Machine-learning estimates, not calculations

Q: What does ML-HSE06 give for the Nb_Zr-Cr_i pair in monoclinic ZrO2 (remark: shallow levels aren't counted)?
A: The transition level for +4/+3 relative to the VBM is 1.67 eV.

Task: estimate the ML-HSE06 result for S at a site normally held by O and the Y-on-Hf substitution side by side in monoclinic HfO2 (remark: shallow levels aren't counted).
Answer: +3/+1 ionization level above the VBM 1.7 eV

Q: What does estimated HSE06 give for the Ge_Al-Li_i complex in α-Al2O3 (remark: shallow levels aren't counted)?
A: The ε(+2/0) − E_V is 4.98 eV.